Properties predicted by machine learning for materials that may not exist.

an ML model of a dielectric-dependent hybrid+SOC run on β-In0.25Ga1.75O3/β-Al1.25In0.5Ga0.25O3 on β-In0.25Ga1.75O3(010) (remark: this method failed a lab check) finished: band offset CBM(second layer) − CBM(first layer) = 0.6 eV
an ML model of a dielectric-dependent hybrid+SOC run on β-Al0.25In0.25Ga1.5O3/β-Al0.75In0.5Ga0.75O3 interface on a (−201) β-Al0.5Ga1.5O3 substrate (remark: this method failed a lab check) finished: band offset CBM(second layer) − CBM(first layer) = 0.1 eV
an ML model of a dielectric-dependent hybrid+SOC run on sodium niobate/La0.5Y0.5Al0.25Sc0.75O3 interface on a (001) SrTiO3 substrate (remark: this method failed a lab check) finished: band offset CBM(second layer) − CBM(first layer) = 3.1 eV
an ML model of a dielectric-dependent hybrid+SOC run on SrTi0.5Hf0.5O3/potassium metaantimonate interface on a (001) AgNbO3 substrate (remark: this method failed a lab check) finished: band offset CBM(second layer) − CBM(first layer) = -3.6 eV
an ML model of a dielectric-dependent hybrid+SOC run on LaInO3/KTa0.75Nb0.25O3 on SrHfO3(001) (remark: this method failed a lab check) finished: band offset CBM(second layer) − CBM(first layer) = -1.6 eV
an ML model of a dielectric-dependent hybrid+SOC run on Pb0.5Sr0.5ZrO3/potassium niobate interface on a (001) PbTiO3 substrate (remark: this method failed a lab check) finished: band offset CBM(second layer) − CBM(first layer) = -2.2 eV
an ML model of a dielectric-dependent hybrid+SOC run on β-Al0.5In0.25Ga1.25O3/β-Al0.5In0.5GaO3 on β-AlIn0.5Ga0.5O3(010) (remark: this method failed a lab check) finished: band offset CBM(second layer) − CBM(first layer) = -0.3 eV
an ML model of a dielectric-dependent hybrid+SOC run on LaAlO3/K0.5Ag0.5TaO3 on BaTiO3(001) (remark: this method failed a lab check) finished: band offset CBM(second layer) − CBM(first layer) = -1.5 eV